Surrogate-model predictions

Compound; Theory; Work of separation [J/m²]
Fm-3m ThN(100) on P-3m1 Ta2C(0001); surrogate r²SCAN+rVV10; 2.5
monoclinic YTaO4(010)/orthorhombic La3TaO7(110) junction; surrogate r²SCAN+rVV10; 1.35
δ-TaNi3(001)/cubic BaMoO3(111) junction; surrogate r²SCAN+rVV10; 3.23
Fm-3m Cu(110) on Pm-3m ZrRh3(110); surrogate r²SCAN+rVV10; 3.73